According to ML-r2SCAN meta-GGA, CrPd₉Cu₂ (C2) has an incompressibility of 175 GPa. According to ML-r2SCAN meta-GGA, Ta₃W₂N₃ (P-3m1) has an incompressibility of 341 GPa.